Estimates for ideal, clean interfaces

Within ML-estimated r2SCAN+rVV10, the TbTe(100)/BaZnO2(01-12) interface (remark: this method failed a lab check: work of separation) is found to have a work of interfacial separation of 1.15 J m-2.
Within ML-estimated r2SCAN+rVV10, the Ir(110)/orthorhombic perovskite BaTiO3(100) interface (remark: this method failed a lab check: work of separation) is found to have a work of interfacial separation of 2.2 J m-2.